Values estimated by a neural network for known or invented materials:

Calculations on arsenic-antimony glass (28 at.% As and 72 at.% Sb) with ML-r2SCAN+rVV10 (remark: a learned potential made the glass) yield a Young's modulus of 31.0 GPa.
Calculations on a Br<sub>S</sub> center in Hg<sub>3</sub>CdS<sub>4</sub> (Pmn2<sub>1</sub>, no. 31) with ML-r2SCAN+rVV10 with HSE06 band edges (remark: further charges may be stable) yield a transition level above valence band (+1/0) of 0.85 eV.
Calculations on LiCuNi<sub>2</sub>V<sub>2</sub>O<sub>8</sub> (C2/m, no. 12) with ML-r2SCAN+rVV10 yield a predicted band gap of 0.96 eV.
With ML-r2SCAN+rVV10, we obtain for C<sub>7</sub>H<sub>9</sub>BrClBiO<sub>4</sub> (P-1, no. 2) a predicted band gap of 3.86 eV.
With ML-r2SCAN, we obtain for crystalline HfLaN2 on amorphous Al2O3 with 4.5 O/nm² between them (remark: a learned potential made the glass; this method failed a lab check) an effective work function of 3.87 eV.
With ML-r2SCAN+rVV10 with HSE06 band edges, we obtain for the cubic Ge(100)/loellingite FeAs<sub>2</sub>(101) heterointerface a valence offset (film less substrate) of 0.56 eV.
Calculations on BeGe2In2O8 (I41/acd) with ML-r2SCAN yield a shear modulus of 79 GPa.
Calculations on amorphous Ge15Te66Se19 with ML-HSE06 (remark: a learned potential made the glass) yield a predicted gap without tail states of 1.40 eV.